Surrogate-model predictions

{"compound": "monoclinic hafnium oxide", "system": "N_i–Y_Hf pair", "method": "ML-HSE06", "remark": "shallow levels aren't counted", "(2+/+) CTL above the VBM [eV]": 1.24}
{"compound": "bixbyite In2O3", "space_group": "Ia-3", "system": "S on O's site next to Ti on In's site", "method": "ML-predicted HSE06", "remark": "shallow levels aren't counted", "(5+/3+) CTL above the VBM [eV]": 0.67}
{"compound": "α-alumina", "space_group": "R-3c", "system": "W_Al–Si_Al pair", "method": "surrogate HSE06", "remark": "shallow levels aren't counted", "(+/0) CTL above the VBM [eV]": 5.99}
{"compound": "wurtzite gallium nitride", "space_group": "P63mc", "system": "Y_Ga–P_N pair", "method": "ML-predicted HSE06", "remark": "shallow levels aren't counted", "(+/0) CTL above the VBM [eV]": 0.42}
{"compound": "diamond cubic silicon", "system": "Cu_i–Te_Si pair", "method": "estimated HSE06", "remark": "shallow levels aren't counted", "(3+/2+) CTL above the VBM [eV]": 0.15}
{"compound": "ordered Hf0.5Zr0.5O2", "space_group": "Pc", "system": "Hf_i–F_O pair, chemically ordered alloy", "method": "estimated HSE06", "remark": "shallow levels aren't counted", "(-/3-) CTL above the VBM [eV]": 5.22}
{"compound": "monoclinic gallium oxide", "system": "H_i–F_i pair", "method": "ML-estimated HSE06", "remark": "shallow levels aren't counted", "(+/0) CTL above the VBM [eV]": 0.7}
{"compound": "beta-silicon carbide", "system": "Ti_C–N_C pair", "method": "ML-HSE06", "remark": "shallow levels aren't counted", "(2+/+) CTL above the VBM [eV]": 0.43}